a-Mg0.6La0.4O1.2 on Ge7Sn was studied in ML-r²SCAN with hybrid band edges (remark: a learned potential made the glass; this method failed a lab check), where its CBM of Mg0.6La0.4O1.2 relative to Ge7Sn equals 3.14 eV.
O_N in tetragonal SrBe2N2 (I4/mcm) was studied in ML-r²SCAN with HSE06 band edges (remark: further charges may be stable), where its (+/0) thermodynamic transition level above the valence band edge equals 3.08 eV.
monoclinic Ca6Sn2PSe (P21/c) was studied in ML-hybrid DFT (HSE06), where its predicted electronic band gap equals 0.00 eV.
cubic Yb4Be3Si3Sn2Rh6 (Fm-3m) was studied in ML-DFT (r2SCAN), where its plasma energy ħω_p equals 2.28 eV.